Values estimated by a neural network for real and hypothetical materials

an ML model of the study of adsorption in HSE06 (starting from r2SCAN's structures) gives the (10-10) surface plane of tantalum bismuth carbide Ta6Bi2C [P-3m1, No. 164] a hybrid-DFT (HSE06) adsorption energy for *H of -1.12 eV.